Estimates from a network trained on simulations for real and hypothetical materials (not first-principles results).

ML-r2SCAN predicts that Ti1 V6 W5 in Immm, no. 71 has a −ε′/ε″ (633 nm) of 0.02.
ML-r2SCAN gives Al14 Pd24 Pt12 Si7 Sr6 in P4mm, no. 99 a −ε′/ε″ (633 nm) of 0.27.